Surrogate-model predictions

Compound & Functional & Remark & Result \\
\hline
orthorhombic CsO(011) with a cubic ZnS(110) overlayer & ML-estimated r²SCAN+rVV10 & - & ideal work of separation (W$_{sep}$) 0.26 J m-2 \\
Fm-3m KI(110) on P42/mnm Bi2MgO6(110) & ML-estimated r²SCAN+rVV10 & - & ideal work of separation (W$_{sep}$) 0.76 J m-2 \\
Im-3m W(111) on P-3m1 ThCu2P2(10-11) & ML-estimated r²SCAN+rVV10 & this method failed a lab check: work of separation & ideal work of separation (W$_{sep}$) 2.9 J m-2 \\
Fd-3m Bi2Ru2O7(111) on P6/mmm YGa2(0001) & ML-estimated r²SCAN+rVV10 & - & ideal work of separation (W$_{sep}$) 4.58 J m-2 \\
R-3m CaCN2(01-12) on P-3m1 MgI2(0001) & ML-estimated r²SCAN+rVV10 & - & ideal work of separation (W$_{sep}$) 0.26 J m-2 \\
orthorhombic Sr$_{2}$In$_{2}$O$_{5}$(100) with a cubic LaSe(100) overlayer & ML-estimated r²SCAN+rVV10 & this method failed a lab check: work of separation & ideal work of separation (W$_{sep}$) 2.91 J m-2 \\
tetragonal Mo$_{2}$N(101) with a face-centered cubic Pt(100) overlayer & ML-estimated r²SCAN+rVV10 & - & ideal work of separation (W$_{sep}$) 5.53 J m-2 \\
tetragonal SnO$_{2}$(100) with an orthorhombic NiGe(001) overlayer & ML-estimated r²SCAN+rVV10 & this method failed a lab check: work of separation & ideal work of separation (W$_{sep}$) 1.3 J m-2 \\
tetragonal CuInSe$_{2}$(101) with a hexagonal V$_{2}$AlC(0001) overlayer & ML-estimated r²SCAN+rVV10 & this method failed a lab check: work of separation & ideal work of separation (W$_{sep}$) 2.88 J m-2 \\
I4/mcm Fe2B(101) on R-3m NiBr2(0001) & ML-estimated r²SCAN+rVV10 & this method failed a lab check: work of separation & ideal work of separation (W$_{sep}$) 0.28 J m-2 \\
AgMg(110)–corundum-structured In$_{2}$O$_{3}$(0001) interface & ML-estimated r²SCAN+rVV10 & this method failed a lab check: a work of adhesion's change between two substrates & separation work 2.42 J m-2 \\
orthorhombic Bi$_{2}$GeO$_{5}$(110) with a hexagonal GaN(11$\bar{2}$0) overlayer & ML-estimated r²SCAN+rVV10 & - & ideal work of separation (W$_{sep}$) 0.91 J m-2 \\
trigonal CaZn$_{2}$P$_{2}$(0001) with a rhombohedral Ni$_{3}$Se$_{2}$(10$\bar{1}$1) overlayer & ML-estimated r²SCAN+rVV10 & this method failed a lab check: work of separation & ideal work of separation (W$_{sep}$) 0.61 J m-2 \\
F-43m ZrCoBi(110) on P213 RuSi(100) & ML-estimated r²SCAN+rVV10 & - & ideal work of separation (W$_{sep}$) 2.78 J m-2 \\
chalcopyrite CaGeN$_{2}$(100) with a tetragonal KAgO(110) overlayer & ML-estimated r²SCAN+rVV10 & - & ideal work of separation (W$_{sep}$) 0.81 J m-2 \\
orthorhombic Nb$_{2}$C(100) with a rock-salt NbN(100) overlayer & ML-estimated r²SCAN+rVV10 & - & ideal work of separation (W$_{sep}$) 3.03 J m-2 \\